Task: estimate the ML-DFT (r2SCAN) result for Bi$_3$TiSbO$_9$ in P2$_1$.
Answer: mean lattice thermal conductivity with one isotope of each element at 300 K by the Boltzmann equation in r2SCAN 1.50 W/(m K)

Task: estimate the ML-r²SCAN+rVV10 result for BaGa$_2$Te$_4$ in I422 (at 300 K).
Answer: isotopically pure lattice thermal conductivity 1.85 W/(m K)